# Predictions of a model fitted to DFT for materials that may not exist (not first-principles results)

Q: What does ML-r2SCAN+rVV10 give for amorphous Si73Ca27 oxynitride with 34% N (remark: a learned potential made the glass)?
A: The E_form is -2.41 eV atom⁻¹.

Q: What does ML-r2SCAN+rVV10 give for 63ZrO2–20ZnO–17HfO2 glass (mol%) (remark: a learned potential made the glass)?
A: The E_form is -3.39 eV atom⁻¹.

Q: What does ML-r2SCAN+rVV10 give for amorphous Zn79In8Se7Ge6 oxide (remark: a learned potential made the glass)?
A: The E_form is -1.63 eV atom⁻¹.

Q: What does ML-DFT (r2SCAN) give for non-crystalline Fe55Zr18B15C12 (remark: a learned potential made the glass)?
A: The E_form is -0.02 eV atom⁻¹.

Q: What does ML-r2SCAN+rVV10 give for 34.4SiO2–31.2GeO2–26.9TiO2–7.5Ta2O5 glass (mol%) (remark: a learned potential made the glass)?
A: The E_form is -2.68 eV atom⁻¹.

Task: estimate the ML-r2SCAN+rVV10 result for amorphous Ge49W33In18 oxide (remark: a learned potential made the glass).
Answer: E_form -1.91 eV atom⁻¹

Task: estimate the ML-r2SCAN+rVV10 result for amorphous Si66Ge16Nb11Ga7 oxide (remark: a learned potential made the glass).
Answer: E_form -2.69 eV atom⁻¹

Task: estimate the ML-r2SCAN+rVV10 result for Ge23Te69Se8 glass (remark: a learned potential made the glass).
Answer: E_form 0.05 eV atom⁻¹

Q: What does ML-r2SCAN+rVV10 give for Co34B8Si32N26 glass (ρ = 2.854 g/cm³) (remark: a learned potential made the glass)?
A: The E_form is -0.31 eV atom⁻¹.

Q: What does ML-r2SCAN+rVV10 give for Ge53Sb14Te25Se8 glass (remark: a learned potential made the glass)?
A: The E_form is 0.08 eV atom⁻¹.

Task: estimate the ML-r2SCAN+rVV10 result for C30Si31N29B10 glass (ρ = 2.286 g/cm³) (remark: a learned potential made the glass).
Answer: E_form -0.22 eV atom⁻¹

Q: What does ML-DFT (r2SCAN) give for non-crystalline Cu48Mo22B23Ga7 (remark: a learned potential made the glass)?
A: The E_form is 0.07 eV atom⁻¹.

Q: What does ML-r2SCAN+rVV10 give for 51.1SiO2–22.3WO3–20.2ZnO–6.4Ga2O3 glass (mol%) (remark: a learned potential made the glass)?
A: The E_form is -2.45 eV atom⁻¹.

Task: estimate the ML-DFT (r2SCAN) result for W41Ni17P28B14 glass (remark: a learned potential made the glass).
Answer: E_form -0.06 eV atom⁻¹

Task: estimate the ML-r2SCAN+rVV10 result for 69.4SnO2–28.6ZnO–2Al2O3 glass (mol%) (remark: a learned potential made the glass).
Answer: E_form -1.76 eV atom⁻¹

Q: What does ML-r2SCAN+rVV10 give for 36.8CaO–14.9Al2O3–25.3SiO2–23GeO2 glass (mol%) (remark: a learned potential made the glass)?
A: The E_form is -2.90 eV atom⁻¹.

Task: estimate the ML-DFT (r2SCAN) result for amorphous Mo58B26Ti9W7 (remark: a learned potential made the glass).
Answer: E_form -0.01 eV atom⁻¹

Task: estimate the ML-r2SCAN+rVV10 result for La34Sb10Te56 glass (remark: a learned potential made the glass).
Answer: E_form -1.14 eV atom⁻¹

Task: estimate the ML-DFT (r2SCAN) result for amorphous Fe83B13Mo4 (remark: a learned potential made the glass).
Answer: E_form 0.10 eV atom⁻¹

Q: What does ML-r2SCAN+rVV10 give for 70SiO2–11ZnO–11CaO–8ZrO2 glass (mol%) (remark: a learned potential made the glass)?
A: The E_form is -2.96 eV atom⁻¹.

Q: What does ML-DFT (r2SCAN) give for amorphous Ni84N13Y3 (remark: a learned potential made the glass)?
A: The E_form is 0.08 eV atom⁻¹.

Task: estimate the ML-DFT (r2SCAN) result for non-crystalline Zr50B33Ti17 (remark: a learned potential made the glass).
Answer: E_form -0.24 eV atom⁻¹

Q: What does ML-r2SCAN+rVV10 give for Ge31S33Se36 glass (remark: a learned potential made the glass)?
A: The E_form is -0.22 eV atom⁻¹.

Task: estimate the ML-r2SCAN+rVV10 result for amorphous Si92Ba5Nb3 oxide (remark: a learned potential made the glass).
Answer: E_form -3.00 eV atom⁻¹

Q: What does ML-r2SCAN+rVV10 give for As12Se85S3 glass (remark: a learned potential made the glass)?
A: The E_form is 0.07 eV atom⁻¹.

Q: What does ML-r2SCAN+rVV10 give for amorphous Zn51Ga22Na17W10 oxide (remark: a learned potential made the glass)?
A: The E_form is -1.84 eV atom⁻¹.

Task: estimate the ML-r2SCAN+rVV10 result for 88.3TiO2-8.9Al2O3-2.8Na2O glass (mol%) (remark: a learned potential made the glass).
Answer: E_form -3.27 eV atom⁻¹

Task: estimate the ML-r2SCAN+rVV10 result for 46In2O3–27.7WO3–26.3GeO2 glass (mol%) (remark: a learned potential made the glass).
Answer: E_form -1.90 eV atom⁻¹

Task: estimate the ML-DFT (r2SCAN) result for non-crystalline Fe84B7Si9 (remark: a learned potential made the glass).
Answer: E_form 0.02 eV atom⁻¹

Task: estimate the ML-r2SCAN+rVV10 result for 38.9La2O3–30.6ZrO2–30.6SiO2 glass (mol%) (remark: a learned potential made the glass).
Answer: E_form -3.61 eV atom⁻¹

Q: What does ML-r2SCAN+rVV10 give for Si48Y50O2 glass (ρ = 2.690 g/cm³) (remark: a learned potential made the glass)?
A: The E_form is -0.59 eV atom⁻¹.

Q: What does ML-DFT (r2SCAN) give for non-crystalline Fe57Co25P18 (remark: a learned potential made the glass)?
A: The E_form is -0.10 eV atom⁻¹.